{"formula": "YOF (0001) (R3̄m)/BeSe (110) (F4̄3m) junction", "xc": "ML-r2SCAN+rVV10", "remark": "this method failed a lab check", "work of separation [J/m²]": 0.7}
{"formula": "Pb2IClF2", "sg": "P4/nmm", "xc": "ML-r2SCAN+rVV10", "electron effective mass [electron masses]": 0.4}
{"formula": "HfSeS(0001) slab", "sg": "P3̄m1", "xc": "ML-r2SCAN", "ionization energy [eV]": 6.2}
{"formula": "Zr (0001) contact to ML PbI₂", "xc": "ML-r2SCAN+rVV10", "unrelaxed work of separation [J/m²]": 2.9}
{"formula": "Ta₅P₂O₄", "sg": "P3̄m1", "case": "neutral phosphorus-site vacancy (V_{P}), P-rich", "xc": "ML-r2SCAN", "formation energy [eV]": 3.2}
{"formula": "Sr₅Si₃/CdSe (0001)", "xc": "ML-r2SCAN with HSE06 band edges", "remark": "this method failed a lab check", "electron barrier [eV]": -0.5}
{"formula": "Mg₂CuB₂O₆", "sg": "P2₁/c", "case": "at 300 K", "xc": "ML-r2SCAN", "isotopically pure lattice thermal conductivity [W/(m K)]": 8}
{"formula": "Fe₄V₃Ti₉", "sg": "I4/mmm", "xc": "ML-r2SCAN", "bulk modulus [GPa]": 129}
{"formula": "Al4Se3S", "sg": "P63mc", "xc": "ML-r2SCAN+rVV10", "formation energy [eV per atom]": -0.9}
{"formula": "Zn₃MgS₄", "sg": "Amm2", "xc": "ML-r2SCAN+rVV10", "formation energy [eV per atom]": -1.1}
{"formula": "Fm-3m Pt(100) on Fm-3m LiCl(100)", "xc": "ML-r2SCAN+rVV10 with HSE06 band edges", "remark": "this method failed a lab check", "electron barrier [eV]": 4.2}
{"formula": "I41/amd LuPO4(100) on Pbca PdS2(001)", "xc": "ML-r2SCAN+rVV10 with HSE06 band edges", "valence offset (film less substrate) [eV]": -3.4}
{"formula": "ZnS0.4375Te0.5625/Zn0.4375Mg0.5625S0.9375Te0.0625 on InP(001)", "xc": "ML-HSE06 + spin-orbit coupling", "remark": "this method failed a lab check", "electron barrier from the first layer into the second [eV]": 0.0}
{"formula": "SrTi₀.₅Zr₀.₅O₃/KNbO₃ heterojunction, coherently strained to (001)-oriented SrHfO₃", "xc": "an ML model of a dielectric-dependent hybrid + spin-orbit coupling", "remark": "this method failed a lab check", "hole barrier from the first layer into the second [eV]": -0.4}
{"formula": "Cu₈PtRh₂", "sg": "Immm", "xc": "ML-r2SCAN", "plasma frequency [eV]": 4.2}
{"formula": "Li2P3O4F3", "sg": "P212121", "xc": "ML-r2SCAN", "static dielectric constant": 4.5}
{"formula": "AgGaSe₂ (110) (I4̄2d)/GaN (112̄0) (P6₃mc) heterojunction", "xc": "ML-r2SCAN+rVV10 with HSE06 band edges", "valence offset (film less substrate) [eV]": 1.0}
{"formula": "PtLaP", "sg": "Pnma", "xc": "ML-r2SCAN", "remark": "without LO-TO splitting", "highest zone-center phonon [cm⁻¹]": 299}
{"formula": "non-crystalline Ag–Ge–P–Se (32 at.% Ag, 15 at.% Ge, 12 at.% P and 41 at.% Se)", "xc": "ML-r2SCAN+rVV10", "remark": "a learned potential made the glass", "Young's modulus [GPa]": 35}
{"formula": "Cu3POSe3", "sg": "Cm", "case": "interstitial Se", "xc": "ML-r2SCAN with HSE06 band edges", "remark": "further charges may be stable", "transition level above valence band (0/-1) [eV]": 0.7}
{"formula": "IrBi₂Se₄Cl", "sg": "C2/m", "xc": "ML-HSE06", "predicted band gap [eV]": 1.2}
{"formula": "In₂CuBaTe", "sg": "I4mm", "xc": "ML-r2SCAN", "predicted band gap [eV]": 0.0}
{"formula": "BaCuN", "sg": "P63/mmc", "case": "(20-21) surface", "xc": "ML-r2SCAN", "work function [eV]": 2.1}
{"formula": "GaSb₀.₆₂₅As₀.₃₇₅/AlSb heterojunction, coherently strained to (110)-oriented GaSb", "xc": "ML-HSE06 + spin-orbit coupling", "remark": "this method failed a lab check", "hole barrier from the first layer into the second [eV]": 0.3}